Machine-learning estimates, not calculations

zinc-blende GaAs, Cl_{i}–Li_{Ga} complex
functional: ML-DFT-HSE06
E_bind (isolated defects minus complex) for neutral defects: 1.91 eV

argutite (GeO2), Ca_{Ge}–Ca_{Ge} complex
functional: ML-estimated DFT-HSE06
E_bind (isolated defects minus complex) for Ca_{Ge}^- + Ca_{Ge}^0 → (Ca_{Ge}–Ca_{Ge})^-: 1.51 eV

zinc-blende ZnS [F-43m, #216], Pd_{i} migration, neutral charge state
functional: estimated DFT-r2SCAN
migration barrier: 0.59 eV

4H-SiC [P63mc], vanadium (V, which isn't a vacancy) on C's site next to a vacancy of Si
functional: ML-estimated DFT-HSE06
E_bind (isolated defects minus complex) for Fermi level at the valence band maximum: 3.83 eV